Fr4RbF5 in I4/m / ML-r2SCAN + spin-orbit coupling / CB spin splitting 0.0 meV
BaNbV5ZnO15 in P31 / ML-r2SCAN + spin-orbit coupling / CB spin splitting 0.1 meV
Mg3MoO6 in Imm2 / ML-r2SCAN + spin-orbit coupling / CB spin splitting 3.8 meV
Ag3(SeO4)H in P-43m / ML-r2SCAN + spin-orbit coupling / CB spin splitting 0.0 meV